Learned estimates of DFT results (not simulated directly):

[ML-r2SCAN+rVV10] SnSb₂Te₄(0001) [R-3m] deposited on Cu₂ZnSnS₄(100) [I-4] (remark: this method failed a lab check): work of separation = 0.2 J/m^2
[ML-r2SCAN+rVV10] SrRuO₃(100) [Pnma] deposited on MgO(100) [Fm-3m] (remark: this method failed a lab check): work of separation = 1.2 J/m^2
[ML-r2SCAN+rVV10] TiN(100) [Fm-3m] deposited on Si(110) [Fd-3m] (remark: this method failed a lab check): work of separation = 1.4 J/m^2
[ML-r2SCAN+rVV10] NbP(001) [I4₁md] deposited on PdSe(001) [P4₂/mbc] (remark: this method failed a lab check): work of separation = 3.3 J/m^2
[ML-r2SCAN+rVV10] YRh₂(111) [Fd-3m] deposited on Rb₂PtC₂(10-10) [P-3m1] (remark: this method failed a lab check): work of separation = 1.3 J/m^2
[ML-r2SCAN+rVV10] In(110) [I4/mmm] deposited on Mo₅Si₃(110) [I4/mcm] (remark: this method failed a lab check): work of separation = 2.5 J/m^2
[ML-r2SCAN+rVV10] Bi₄Si₃O₁₂(100) [I-43d] deposited on Fe₂B(001) [I4/mcm] (remark: this method failed a lab check): work of separation = 1.8 J/m^2
[ML-r2SCAN+rVV10] TaN(11-20) [P-6m2] deposited on PdS₂(001) [Pbca] (remark: this method failed a lab check): work of separation = 2.3 J/m^2
[ML-r2SCAN+rVV10] Mo₃Si(100) [Pm-3n] deposited on Cu₂GeTe₃(010) [Imm2] (remark: this method failed a lab check): work of separation = 2.3 J/m^2
[ML-r2SCAN+rVV10] ZrNi₃(10-11) [P6₃/mmc] deposited on Au(111) [Fm-3m] (remark: this method failed a lab check): work of separation = 3.5 J/m^2
[ML-r2SCAN+rVV10] Fm-3m LiF(100) on Pa-3 RuTe2(111), fit 2 (remark: this method failed a lab check): work of separation = 0.2 J/m^2
[ML-r2SCAN+rVV10] Pbcn FeAl3Si2(001) on P63mc BeO(10-10) (remark: this method failed a lab check): work of separation = 1.0 J/m^2
[ML-r2SCAN+rVV10] Nb(110) [Im-3m] deposited on YCuO₂(10-10) [P6₃/mmc] (remark: this method failed a lab check): work of separation = 2.1 J/m^2
[ML-r2SCAN+rVV10] Al(100) [Fm-3m] deposited on Au(111) [Fm-3m] (remark: this method failed a lab check): work of separation = 2.7 J/m^2
[ML-r2SCAN+rVV10] LiZnN(110) [F-43m] deposited on In(101) [I4/mmm] (remark: this method failed a lab check): work of separation = 1.2 J/m^2
[ML-r2SCAN+rVV10] R-3m SrSn2As2(0001) on R-3m YOF(0001) (remark: this method failed a lab check): work of separation = 0.3 J/m^2